crystal  symmetry  theory  frequency of the uppermost LO branch as q → 0 [cm⁻¹]
YInS3  P2_1/m  ML-r²SCAN+rVV10  387